Estimates, from a fitted model

# ML-estimated thermal conductivity k [W/(m K)]; ML-estimated melting temperature [K]; ML-estimated Debye temperature [K]
Na₂ZrTeO₆, 3.73 1800 577
LaMnS₃, 1.24 1600 302
GdCrHO₅, 2.11 1100 351
Si3RhP4, 11.4 1500 543
Yb₃Ga₅Se₁₂, 1.25 1300 204
LiY₀.₉₆Er₀.₀₄F₄, 5.2 1100 425
Sm₃Hg₀.₄₅Mg₀.₀₅GeS₇, 0.82 1500 275
Mg0.99Co0.01O, 32.8 2900 944
Nd₀.₁La₀.₉Se, 16.8 2200 225
NaSbAs₂F₁₆, 1.37 400 214
CsInSn1.99Ge0.01S6 (R-3m), 1.00 1100 194
Tb₀.₄Y₀.₆ScO₃, 2.38 2300 559
AgErS2, 1.10 1500 223
orthorhombic Ag₂GeO₃ (Cmc2₁), 0.98 1000 235
NaLaAs₂H₂O₈, 1.72 1100 369
CaSr₂As₂, 1.89 1600 242